Estimated by a model fitted to DFT

Formula & Symmetry & System & Method & Remark & Result \\
\hline
bulk 2H-WS2 & - & Mo atom occupying a W site next to Se substituting for S & ML-HSE06 & - & E_B (neutral) -0.1 eV \\
Y2O3 & Ia-3 & 0 state of S in interstitial configuration, bixbyite & ML-predicted r2SCAN & - & diffusion barrier 1.25 eV \\
wurtzite GaN & - & Y substituting for Ga in the first coordination shell of a single K interstitial & estimated HSE06 & - & binding energy (Fermi level at the valence band's top) 0.11 eV \\
Hf0.5Zr0.5O2 in hafnia's polar orthorhombic form, with Hf and Zr in alternate (001) planes & - & Lu occupying one Hf site and Si at a site normally held by Zr side by side & estimated HSE06 & shallow levels aren't counted & ε(-1/-3) − E_V 5.23 eV \\
hexagonal La2O3 & - & nearest-neighbor pair of an extra, interstitial Cr atom and substitutional F on the O sublattice & ML-predicted HSE06 & shallow levels aren't counted & (+3/+2) level measured from the valence band maximum 2.68 eV \\
quartz (SiO2) & P3221 & missing O atom paired with an extra, interstitial K atom & ML-HSE06 & - & fixed-charge binding energy (q = 0) 1.57 eV \\
β-Ga2O3 & - & In_Ga-Zn_Ga complex & ML-estimated HSE06 & - & energy gain upon In_Ga(0) + Zn_Ga(0) → In_Ga–Zn_Ga(0) 0.03 eV \\
beta-Si3N4 & - & complex of substitutional C on the N sublattice and substitutional Re on the Si sublattice & estimated HSE06 & - & energy gain upon C_N(0) + Re_Si(+1) → C_N–Re_Si(+1) 1.25 eV \\
zinc-blende ZnSe & - & Si on Zn's site next to interstitial N & ML-HSE06 & shallow levels aren't counted & +1/-1 thermodynamic level below the CBM 0.06 eV \\
SiC & F-43m & Mn interstitial with charge 0, 3C & estimated r2SCAN & - & hopping barrier for long-range diffusion 2.44 eV \\
Si2N2O & Cmc21 & Ca on Si's site next to interstitial C & ML-HSE06 & shallow levels aren't counted & 0/-1 level, VBM-referenced 2.48 eV \\
monoclinic ZrO2 & - & 1NN complex of substitutional As on the O site with one Ca atom in place of a host Zr atom & ML-HSE06 & - & binding energy associated with As_O(+5) + Ca_Zr(-2) → As_O–Ca_Zr(+3) 2.82 eV \\
α-Al2O3 & - & N at a site normally held by O as a nearest neighbour of the Ga_Al substitutional defect & ML-HSE06 & shallow levels aren't counted & transition level below conduction band (+4/+3) 8 eV \\
zinc-blende GaSb & - & complex of the H_i defect and Mo occupying one Ga site at nearest-neighbour separation & estimated HSE06 & shallow levels aren't counted & distance of the +2/+1 level below the conduction band 0.71 eV \\
zinc-blende SiGe & - & nearest-neighbor pair of a Ni interstitial and B on the Si site, an ordered alloy & ML-predicted HSE06 & - & binding energy (positive if they attract) (B_Si(-1) + Ni_i(0) → B_Si–Ni_i(-1)) 0.19 eV \\
monoclinic HfO2 & - & C on Hf's site next to Nb on Hf's site & ML-estimated HSE06 & - & binding energy (positive if they attract) (Fermi level at the host's own trapped hole's level) -0.03 eV \\
germanium & - & vacant Ge site paired with interstitial Cr & estimated HSE06 & shallow levels aren't counted & thermodynamic 0/-1 level above the valence band 0.18 eV \\
diamond & - & In on C's site next to Ti on C's site & ML-HSE06 & - & stabilization energy of the pair in In_C(-1) + Ti_C(0) → In_C–Ti_C(-1) -0.33 eV \\
zinc-blende InP & F-43m & O occupying one P site paired with an interstitial Ni atom at nearest-neighbour distance & estimated HSE06 & shallow levels aren't counted & position of the 0/-1 level above the VBM 1.32 eV \\
zinc-blende GaAs & - & Si on As's site next to interstitial K & estimated HSE06 & - & binding energy for all-neutral constituents 1.74 eV \\
zircon, ZrSiO4 & - & V_O-Mn_i complex & estimated HSE06 & - & pair binding energy (v_O(-1) + Mn_i(-1) → v_O–Mn_i(-2)) 1.5 eV \\
CaF2 & Fm-3m & Au on interstitial sites in charge state +1, fluorite-type & ML-HSE06 & - & long-range migration barrier 1.31 eV \\
fluorite CeO2 & - & C_O-Li_i pair & surrogate HSE06 & - & pair binding energy at total charge 0 0.45 eV \\
Si & Fd-3m & interstitial W atom [+2], diamond-cubic & ML-HSE06 & - & hopping barrier for long-range diffusion 1.91 eV \\
bixbyite Sc2O3 & - & complex of Cl at an interstitial site and Sb on the Sc sublattice at nearest-neighbour separation & estimated HSE06 & shallow levels aren't counted & position of the +3/+2 level above the VBM 2.42 eV \\
wurtzite ZnO & - & Cu_Zn-Cu_Zn pair & ML-HSE06 & - & fixed-charge binding energy (q = +1) 0.22 eV \\
bulk 2H-MoS2 & - & Sn on Mo's site next to a vacancy of Mo & ML-estimated HSE06 & - & complex binding energy for total charge 0 0.99 eV \\
BN & - & Lu on interstitial sites, q = +1, hexagonal & estimated HSE06 & - & kinetic barrier to long-range diffusion 0.35 eV \\
tetragonal SnO & - & C on Sn's site next to Cl on O's site & ML-HSE06 & - & equilibrium binding energy at the valence band's top 0.4 eV \\
cubic GaP & - & nearest-neighbor pair of interstitial Mn and an O atom occupying a P site & surrogate HSE06 & - & binding energy (attraction positive) for O_P(+1) + Mn_i(0) → O_P–Mn_i(+1) 0.91 eV \\
Ta & - & Hf on Ta moving with a neighbouring V_Ta, bcc & estimated r2SCAN & - & energy barrier for diffusion (excluding formation) 0.95 eV \\
bulk 2H-WSe2 & - & interstitial C atom in the first coordination shell of interstitial Ni & ML-estimated HSE06 & shallow levels aren't counted & (0/-1) level measured from the valence band maximum 1.3 eV \\